Machine-learning estimates (not calculations)

[ML-r²SCAN] Ta8C5N3 in R-3m: F_vib(50 K) = 65.7 meV atom⁻¹